Estimated by a model fitted to DFT

ML-r²SCAN gives Pd migration by the interstitial mechanism in SiO2 (P3221) (α-quartz, charge +2) a migration barrier of 0.51 eV.